| Formula | Space group | System | Theory | Remark | Result |
|---|---|---|---|---|---|
| Rh7Ni | Fm-3m | - | ML-r2SCAN meta-GGA | - | interband ε2 at 1.25 eV 50 |
| Mg2CoWO6 | P21/c | - | ML-HSE06 hybrid DFT | - | refr. index 2.1 |
| RbKSn₂Sb₂ | P3m1 | - | ML-r2SCAN shifted to the HSE06 gap + SOC | - | c-axis refractive index at 589 nm 3.1 |
| Au₃PdCu₃ | C2/m | - | ML-r2SCAN meta-GGA | - | second-order elastic constant C11 218 GPa |
| NaLiIn2Se4 | I4/mcm | at 300 K | ML-r2SCAN+rVV10 | - | median heat-carrier lifetime 5 ps |
| Ca2CoFeO5 | R32 | at 300 K | ML-r2SCAN meta-GGA | - | median heat-carrier speed 3.5 km s⁻¹ |
| SiGeP14 | P21/c | - | ML-HSE06 hybrid DFT | - | predicted band gap in the presence of spin-orbit coupling 1.7 eV |
| RaSnGeBiF₉ | C2 | - | ML-r2SCAN meta-GGA | - | vib. free energy (50 K) 37 meV atom⁻¹ |
| ThPdCa | P6̄2m | - | ML-r2SCAN meta-GGA | - | Young's modulus 57 GPa |
| ScZn₂Ga | P3m1 | - | ML-r2SCAN meta-GGA | - | L* (CIELAB colour) 81 |
| Sb3O4F | P2/c | (210) surface | ML-r2SCAN meta-GGA | - | occupied surface-state level above the bulk VBM 0.18 eV |
| PdSb2 on AlP(001) | - | - | ML-r2SCAN with HSE06 band edges | this method failed a lab check | Schottky barrier Φp 1.4 eV |
| LaCuAl | P6̄2m | - | ML-r2SCAN meta-GGA | - | smallest principal Drude plasma energy ħω_p 2.5 eV |
| Bi₂GaAlTe₄ | I4̄2m | - | ML-GW (G0W0@r2SCAN) | - | predicted direct gap Eg^dir 1.0 eV |
| NaYCd₂Te₂Se₂ | P3̄m1 | - | ML-r2SCAN+rVV10 | - | cohesive energy 3.5 eV atom⁻¹ |
| Y5InSe5 | Pc | - | ML-r2SCAN+rVV10 | - | interband ε2 at 1 eV 14 |